{"compound": "(031) Ta8MoFe2Ge surface", "space_group": "Cccm, No. 66", "method": "ML-r2SCAN meta-GGA", "E_vac − EF [eV]": 4.04}